Values estimated by a neural network for real and hypothetical materials:

When orthorhombic Cu$_{3}$GeO(001) (space group Cmcm) is calculated with ML-r2SCAN, the tensile surface stress averaged over directions is 0.47 N/m.
We ran ML-r2SCAN on Sn(SeO3)2 (space group R3) and found that its vibrational free energy (298 K) is 36 meV/atom.
When monoclinic Sr$_{2}$HIO$_{6}$ (space group Cm) is calculated with ML-r2SCAN shifted to the HSE06 gap, the refractive index at 589 nm is 1.78.
We ran ML-r2SCAN+rVV10 on tetragonal ZnScInSe$_{4}$ (space group I4/mcm) and found that its mean sound speed is 2.42 km/s.
When tetragonal Ru$_{2}$RhGa$_{3}$ (space group P4/mmm) is calculated with ML-r2SCAN, the sunlight absorbed by an opaque piece is 41.3 %.
When monoclinic SrCdF$_{4}$ (space group P2$_{1}$/c) is calculated with ML-r2SCAN, the hole Frohlich coupling is 14.2.
When Dy2ZrO5 (space group Pnma) is calculated with ML-r2SCAN, the mean longitudinal polar phonon is 70.3 meV.
When Rb2NaYH6 (space group Fm-3m) is calculated with ML-r2SCAN, the hole density of states mass is 4.5 m_e.
When rhombohedral NaGe$_{3}$SbTe$_{5}$ (space group R3m) is calculated with ML-HSE06, the predicted least direct gap with spin-orbit coupling is 0.89 eV.
We ran ML-r2SCAN+rVV10 on rhombohedral PaHS$_{2}$ (space group R3m) and found that its hole mass (along c) is 1.38 m_e.
We ran ML-r2SCAN+rVV10 on orthorhombic Pb$_{3}$PSe$_{6}$ (space group Pmm2) and found that its Poisson ratio is 0.345.
When tetragonal MgMn$_{6}$Ge$_{2}$ (space group P4/mmm) is calculated with ML-r2SCAN, the states at the Fermi level is 0.511 per eV per atom.